Within ML-r2SCAN+rVV10, HfTe6Cl6 [Pbcm] is found to have a hole mass of 1.7 m0.
Ca2MnTaO6 [R32] was studied in ML-r2SCAN+U, where its hole mass equals 1.1 m0.
Within ML-HSE06 with spin-orbit coupling where it matters, averaged at 300 K, over all directions, ordered K0.5Na0.5Cu3S2 [C2/m] is found to have an avg. mh* at the HSE06 level of 0.6 m0.
Within ML-r2SCAN+rVV10, SnTa2O6 [P-31m] is found to have a hole mass of 0.6 m0.
Within ML-r2SCAN+rVV10, KZnSb [P-6m2] is found to have a hole mass of 0.3 m0.
Within ML-r2SCAN+rVV10, NiHClO [C2/m] is found to have a hole mass of 2.0 m0.
Within ML-r2SCAN+U, Cs3NiF7 [P4/mbm] is found to have a hole mass of 5 m0.
Within ML-r2SCAN+U, Li2VWO6 [P1] is found to have a hole mass of 7 m0.
Si17H14BFN2O2 [P21] was studied in ML-r2SCAN+rVV10, where its hole mass equals 2.1 m0.
MgNiF5 [P21/c] was studied in ML-r2SCAN+U, where its hole mass equals 8 m0.
Within ML-DFT-r2SCAN, Ga16Sn7ReO32 [Cm] is found to have a hole mass of 17 m0.
Cs4GePdPbI4Br6 [Fdd2] was studied in ML-r2SCAN+rVV10, where its hole mass equals 0.8 m0.
Within ML-r2SCAN+U, HgCrSbO6 [P-1] is found to have a hole mass of 5 m0.
Within ML-r2SCAN+U, Pd2(SO3)F2 [Pnma] is found to have a hole mass of 2.2 m0.
Within ML-r2SCAN+rVV10, TlSnBr3 [Pm-3m] is found to have a hole mass of 0.16 m0.
C17H13ClN4O [C2] was studied in ML-DFT-r2SCAN, where its hole mass equals 9 m0.
Within ML-r2SCAN+rVV10, Pb2Sb2S5 [P-3m1] is found to have a hole mass of 0.4 m0.
Within ML-r2SCAN+rVV10, C4H12Br4S2Sn [P21/c] is found to have a hole mass of 3 m0.
Within ML-DFT-r2SCAN, KRaLaWO6 [F-43m] is found to have a hole mass of 2.9 m0.
Within ML-r2SCAN+rVV10, RuBr4 [P2/m] is found to have a hole mass of 4 m0.
CsK4BiTe2 [R-3m] was studied in ML-r2SCAN+rVV10, where its hole mass equals 2.8 m0.
Ba2MnTe3 [Pnma] was studied in ML-DFT-r2SCAN, where its hole mass equals 2.0 m0.
Ba2In2O5 [Pnma] was studied in ML-r2SCAN+U, where its hole mass equals 0.9 m0.
C14H6Cl2CuY2O8 [P-1] was studied in ML-r2SCAN+rVV10, where its hole mass equals 15 m0.
Within ML-DFT-r2SCAN, La3AsCrS7 [P1] is found to have a hole mass of 7 m0.
Within ML-DFT-r2SCAN, CdFe2Te4 [Pmn21] is found to have a hole mass of 1.1 m0.
Within ML-r2SCAN+rVV10, without spin-orbit coupling, averaged at 300 K, over all directions, Ag6AsPSe8 [P2/c] is found to have a mean hole effective mass mh* of 0.9 m0.
Within ML-DFT-r2SCAN, Ra6Mg7Np3W2O28 [I-4] is found to have a hole mass of 30 m0.
C8H40V4O16P4 [P21/c] was studied in ML-r2SCAN+rVV10, where its hole mass equals 16 m0.
KCuTiSe2S [P21/m] was studied in ML-DFT-r2SCAN, where its hole mass equals 0.6 m0.
BaSrNiF6 [Pbca] was studied in ML-r2SCAN+U, where its hole mass equals 30 m0.
Within ML-DFT-r2SCAN, NH4NaI2 [I4/m] is found to have a hole mass of 2.3 m0.